# Output of a DFT surrogate for known or invented materials (not calculations)

We ran ML-r2SCAN+rVV10 on In2 Sb2 Se5 (P-3m1) and found that its ΔE_f is -0.4 eV/atom.